A fitted model's guesses for known or invented materials.

With ML-r2SCAN meta-GGA, we obtain for a Sc4Ti3WAs8(01-12) slab [No. 166] a DFT-r2SCAN adsorption energy of atomic hydrogen of -0.23 eV. With ML-r2SCAN meta-GGA, we obtain for Mg3Se2S [No. 36] (temperature: 300) a mean κ_lat at room temperature with no phonon–isotope scattering (r2SCAN phonon BTE) of 12.6 W m⁻¹ K⁻¹. Calculations on scandium trialuminide (110) on cesium fluoride (110) with ML-r2SCAN+rVV10 (remark: this method failed a lab check) yield an interface separation energy of 0.89 J/m². With ML-r2SCAN meta-GGA, we obtain for Al in dilute solid solution in Mn [No. 217] an E_sol relative to the pure solute element of -0.81 eV. Calculations on interstitial Ge diffusion in GeSb2Se6 [No. 11] (ion charge: 3, path: the easiest) with ML-r2SCAN+rVV10 on a learned potential's paths yield an E_m of 0.64 eV. Calculations on a-Ti0.6Sc0.4O1.8 on top of monolayer tungsten disulfide with ML-r2SCAN with hybrid band edges (remark: a learned potential made the glass; this method failed a lab check) yield a conduction-band offset ΔE_c (barrier for electrons) of 0.63 eV. Calculations on MoPt3 [No. 194] with ML-r2SCAN meta-GGA yield a resistivity ρ at 300 K of 39.0 μΩ cm. With ML-r2SCAN+U, we obtain for Ni4MoPtS6O3 [Cmmm] a G of 39.0 GPa. With ML-r2SCAN meta-GGA, we obtain for Pb3LaRhTi3O12 [No. 146] an estimated band gap of 1.83 eV. Calculations on a MgGa2O4(310) slab [No. 11] with ML-r2SCAN meta-GGA yield a surface energy γ of 1.01 J/m². With ML-TASK, we obtain for Li6BeO4 [No. 137] an estimated band gap of 7.37 eV. With ML-r2SCAN meta-GGA, we obtain for ordered Mg0.5Zn0.5Pt3 [No. 123] a resistivity ρ at 300 K of 15.6 μΩ cm. With ML-r2SCAN+U, we obtain for YCu2As7O20 [No. 164] a formation enthalpy of -1.49 eV atom⁻¹. With ML-GW (G0W0 from r2SCAN), we obtain for Dy2(GeO2)3 [No. 12] (remark: 4f levels left out) an estimated band gap of 3.44 eV. With ML-r2SCAN+rVV10, we obtain for CoAl(110) on Bi2O3(−101) (bismite structure) (remark: this method failed a lab check) a work of interfacial separation per unit area of 1.19 J/m². Calculations on the Ag2SiS3(001)/HgCdTe2(100) [zincblende (110)] heterojunction, coincidence cell 4 with ML-r2SCAN+rVV10 with HSE06 band edges yield a band offset VBM(Ag2SiS3) − VBM(HgCdTe2) of -0.60 eV.